1. cubic YPd3(100)/cubic Si(100): ML-r2SCAN+rVV10 (remark: this method failed a lab check) work of interfacial separation 3.84 J m-2
2. tetragonal YSi2(001)/cubic NiSi2(110): ML-r2SCAN+rVV10 (remark: this method failed a lab check) work of interfacial separation 1.92 J m-2
3. cubic SrN2O6(100)/rhombohedral KBrO3(11-20): ML-r2SCAN+rVV10 (remark: this method failed a lab check) work of interfacial separation 0.35 J m-2
4. I4/mcm SrS2(100) on R3m BaTiO3(11-20): ML-r2SCAN+rVV10 (remark: this method failed a lab check) work of interfacial separation 1.17 J m-2
5. Fm-3m Pb(100) on P2/c MgWO4(010): ML-r2SCAN+rVV10 (remark: this method failed a lab check) work of interfacial separation 0.38 J m-2
6. hexagonal ZrB2(0001)/orthorhombic CaNb2O6(010): ML-r2SCAN+rVV10 (remark: this method failed a lab check) work of interfacial separation 2.81 J m-2
7. Fm-3m LuS(100) on Fm-3m CaF2(111), fit 2: ML-r2SCAN+rVV10 (remark: this method failed a lab check) work of interfacial separation 0.56 J m-2
8. monoclinic Cu2SnS3(010)/rhombohedral KLaS2(10-14): ML-r2SCAN+rVV10 (remark: this method failed a lab check) work of interfacial separation 0.66 J m-2
9. orthorhombic NaMgF3(010)/tetragonal SnO2(100): ML-r2SCAN+rVV10 (remark: this method failed a lab check) work of interfacial separation 1.17 J m-2
10. cubic Xe(100)/tetragonal InGaAs2(100) [zincblende (110)], fit 3: ML-r2SCAN+rVV10 (remark: this method failed a lab check) work of interfacial separation 0.16 J m-2
11. cubic SrF2(110)/hexagonal MnAs(10-11): ML-r2SCAN+rVV10 (remark: this method failed a lab check) work of interfacial separation 0.85 J m-2
12. trigonal ZrS2(0001)/cubic GeTe(100): ML-r2SCAN+rVV10 (remark: this method failed a lab check) work of interfacial separation 0.33 J m-2
13. cubic ErAs(100)/orthorhombic RuGa2(010): ML-r2SCAN+rVV10 (remark: this method failed a lab check) work of interfacial separation 1.76 J m-2
14. cubic CsF(100)/cubic ZnSe(110): ML-r2SCAN+rVV10 (remark: this method failed a lab check) work of interfacial separation 0.20 J m-2
15. Fm-3m Ir(111) on I4/mmm Li2CN2(100): ML-r2SCAN+rVV10 (remark: this method failed a lab check) work of interfacial separation 0.95 J m-2
16. Pm-3m FeNi3(100) on Pnma NiSi(011): ML-r2SCAN+rVV10 (remark: this method failed a lab check) work of interfacial separation 4.20 J m-2
17. cubic PrMg(110)/orthorhombic NdScO3(001): ML-r2SCAN+rVV10 (remark: this method failed a lab check) work of interfacial separation 1.89 J m-2
18. tetragonal PrSF(001)/cubic BaSnO3(100), fit 2: ML-r2SCAN+rVV10 (remark: this method failed a lab check) work of interfacial separation 1.07 J m-2
19. cubic Fe4N(100)/tetragonal LuVO4(100): ML-r2SCAN+rVV10 (remark: this method failed a lab check) work of interfacial separation 1.64 J m-2
20. Cmcm CaTi2O4(001) on P63/mmc WSe2(0001): ML-r2SCAN+rVV10 (remark: this method failed a lab check) work of interfacial separation 0.77 J m-2
21. orthorhombic HfSi(110)/orthorhombic W2C(101): ML-r2SCAN+rVV10 (remark: this method failed a lab check) work of interfacial separation 4.12 J m-2
22. trigonal SnS2(0001)/orthorhombic GeS(001), fit 3: ML-r2SCAN+rVV10 (remark: this method failed a lab check) work of interfacial separation 0.23 J m-2
23. tetragonal Si3Ge(112) [diamond structure (110)]/orthorhombic ZrGe2(010): ML-r2SCAN+rVV10 (remark: this method failed a lab check) work of interfacial separation 2.73 J m-2
24. hexagonal SrAg5(11-21)/cubic Na2Te(111): ML-r2SCAN+rVV10 (remark: this method failed a lab check) work of interfacial separation 0.56 J m-2
25. orthorhombic Ge2ON2(100)/tetragonal AgTcO4(001): ML-r2SCAN+rVV10 (remark: this method failed a lab check) work of interfacial separation 1.81 J m-2
26. cubic Mg2GeO4(110)/monoclinic CuAl(001): ML-r2SCAN+rVV10 (remark: this method failed a lab check) work of interfacial separation 2.51 J m-2
27. monoclinic Pt5Se4(001)/W(100) [Im-3m], fit 2: ML-r2SCAN+rVV10 (remark: this method failed a lab check) work of interfacial separation 3.32 J m-2
28. rhombohedral KLaO2(10-14)/orthorhombic Rh2O3(100): ML-r2SCAN+rVV10 (remark: this method failed a lab check) work of interfacial separation 1.88 J m-2
29. cubic TaC(100)/tetragonal Si3Ge(210) [diamond structure (310)]: ML-r2SCAN+rVV10 (remark: this method failed a lab check) work of interfacial separation 1.63 J m-2
30. cubic TiIr3(110)/rhombohedral B(10-11): ML-r2SCAN+rVV10 (remark: this method failed a lab check) work of interfacial separation 4.64 J m-2
31. hexagonal Nb4AlC3(0001)/orthorhombic FeSe2(001): ML-r2SCAN+rVV10 (remark: this method failed a lab check) work of interfacial separation 3.11 J m-2
32. cubic LaSn3(100)/cubic ZnGa2O4(100): ML-r2SCAN+rVV10 (remark: this method failed a lab check) work of interfacial separation 2.19 J m-2